## interface of β-Al₀.₅In₀.₂₅Ga₁.₂₅O₃ with β-Al₁.₅Ga₀.₅O₃ (substrate: β-Ga₂O₃(001))
an ML model of a dielectric-dependent hybrid+SOC results
remark: this method failed a lab check
conduction-band offset (second layer minus the first layer): 1.07 eV

## ErH2 on β-Ga2O3(100)
ML-r²SCAN with HSE06 band edges results
remark: this method failed a lab check; 4f levels left out
barrier height ΦBn: 0.02 eV

## tetragonal Li₂VNbO₆ [P4mm]
ML-GW (G0W0@r²SCAN) results
estimated energy gap: 4.06 eV

## orthorhombic Sc₈Ir₃Pd₉ [Cmc2₁]
ML-r2SCAN meta-GGA results
shear modulus of elasticity: 43.0 GPa

## tetragonal Ba₃Lu₂O₅F₂ [I4/mmm]
ML-r²SCAN and HSE06 results
static dielectric constant κ: 24.2

## orthorhombic Ra₈Sr₂₃TiO₃₂ [Pmmm]
ML-PBE0 results
estimated energy gap: 1.98 eV

## glassy Te₈₈Sb₆Ge₆
ML-HSE06 hybrid DFT results
remark: a learned potential made the glass
estimated E_gap (excl. tail states): 1.12 eV

## TiPdGe–CdTe(110) interface
ML-r2SCAN meta-GGA results
interface energy E_int: 0.81 J/m2

## trigonal Pd₃Pt₆Ag [P-3m1]
ML-r2SCAN meta-GGA results
mean linear CTE at 300 K: 10.7 ppm/°C

## HfSiS/monolayer PbI₂
ML-r²SCAN+rVV10 results
unrelaxed interfacial cleavage energy: 0.23 J/m2

## olivine-type LiScSiO₄
ML-r2SCAN meta-GGA results
ε_inf: 3.20

## orthorhombic RbLiW₃O₁₀ [Pnma]
ML-r2SCAN meta-GGA results
me*: 1.35 m_e

## triclinic C₁₄H₁₄N₂O [P-1]
ML-r2SCAN meta-GGA results
high-frequency dielectric constant ε∞ (r2SCAN): 2.99

## orthorhombic SrGa₄S₇ [Pmn2₁]
ML-r2SCAN meta-GGA results
ε_inf: 5.03

## cubic Pd [Fm-3m], Dy in dilute solid solution
ML-r2SCAN meta-GGA results
solution energy relative to the elemental solute: -3.46 eV

## rhombohedral BaTh₂(CN₂)₂N₂ [R-3m], (11-23) facet, from the bulk band edges
ML-r2SCAN meta-GGA results
E_vac − E_VBM: 3.99 eV

## glassy Sb₅₁W₃₁Te₁₈
ML-r²SCAN+rVV10 results
remark: a learned potential made the glass
formation energy: 0.19 eV/atom

## rhombohedral Sc₂ZrSb₃ [R3m]
ML-r²SCAN+rVV10 results
bulk modulus B0: 80 GPa

## rhombohedral Te₂S [R3m]
ML-HSE06+D3 results
ε_inf: 19.3

## monoclinic La₆TeO₁₂ [C2/m]
ML-r2SCAN meta-GGA results
isotopically pure average lattice thermal conductivity at 300 K (r2SCAN, BTE): 4.7 W/(m·K)

## cubic Pt₃InC [Pm-3m], (210) facet
ML-r2SCAN meta-GGA results
γ_surf: 0.85 J/m2

## VN(100)/monolayer HfSe₂
ML-r²SCAN+rVV10 with HSE06 band edges results
remark: this method failed a lab check
barrier height ΦBn: 0.20 eV

## Rb5NbO4F2 [Amm2]
ML-r²SCAN and r²SCAN+rVV10 results
ε_inf: 2.40

## Fm-3m Xe(111) on Pnna GeAsSe(001)
ML-r²SCAN+rVV10 with HSE06 band edges results
valence-band offset (film minus the substrate): -2.09 eV